| crystal | space group | theory | largest harvesting figure [GPa] |
|---|---|---|---|
| SbOF3 | P212121 | ML-r2SCAN+U and HSE06 | 0.83 |
| MgMn5O8 | I-4m2 | ML-r2SCAN+U and HSE06 | 0.16 |
| Hg7Br2F12 | P-6 | ML-r2SCAN and HSE06 | 0.63 |
| rubidium cadmium bromide | P63cm | ML-r2SCAN+U+rVV10 and HSE06 | 0.14 |
| Na3Ca3AlSb4 | P63mc | ML-r2SCAN+rVV10 and r2SCAN | 1.36 |
| HoNaTe2 | P-421m | ML-r2SCAN+rVV10 and r2SCAN | 0.43 |
| Ba2MgHfSe5 | Cmc21 | ML-r2SCAN+rVV10 and r2SCAN | 0.64 |
| ZnIn4As4S | R3m | ML-r2SCAN+rVV10 and r2SCAN | 0.12 |
| GeSi8As7 | Cm | ML-r2SCAN | 0.24 |
| SrZrGe3O9 | P-6c2 | ML-r2SCAN | 0.11 |
| Gd5Dy3O12 | I212121 | ML-r2SCAN and HSE06 | 0.00 |
| BaZrGe3O9 | P-6c2 | ML-r2SCAN | 0.13 |
| InGa4Sb5 | Imm2 | ML-r2SCAN+rVV10 and r2SCAN | 0.27 |
| rubidium orthoarsenate | P63 | ML-r2SCAN | 0.40 |
| P2Te2O9 | Cc | ML-r2SCAN | 1.44 |
| Bi3LaTe6 | R3m | ML-r2SCAN+rVV10 and r2SCAN | 0.53 |
| β-barium metaphosphate | - | ML-r2SCAN | 0.27 |
| MgSnNP | I212121 | ML-r2SCAN+rVV10 and r2SCAN | 1.50 |
| Ra4Te3S | Pmn21 | ML-r2SCAN+rVV10 and r2SCAN | 0.20 |
| K2TiCd2Si7As10 | R3c | ML-r2SCAN+rVV10 and r2SCAN | 0.34 |
| LiSnBO4 | I-4 | ML-r2SCAN | 7.37 |
| H3ScTe4 | P-43m | ML-r2SCAN+rVV10 and r2SCAN | 0.12 |
| Li4GdSc3TiSi3O16 | Ima2 | ML-r2SCAN | 2.44 |
| NaCa(SnO3)(OH) | Pc | ML-r2SCAN | 1.09 |
| Sr2ZnAs2 | Cmc21 | ML-r2SCAN+rVV10 and r2SCAN | 10.67 |
| Zn7Te10 | R32 | ML-r2SCAN+rVV10 and r2SCAN | 0.00 |
| silver selenate | I-42m | ML-r2SCAN | 1.45 |
| Be5Zn5Cd10Se12O8 | P1 | ML-r2SCAN+rVV10 and r2SCAN | 1.75 |
| Ag2SiTe2O | Cmc21 | ML-r2SCAN+rVV10 and r2SCAN | 0.77 |
| Ga4SnSb2Te | I-42m | ML-r2SCAN+rVV10 and r2SCAN | 0.55 |
| Ba3Zn2Cd3O8 | P-43m | ML-r2SCAN | 6.59 |
| Ga2GeSe3S | Cm | ML-r2SCAN+rVV10 and r2SCAN | 0.82 |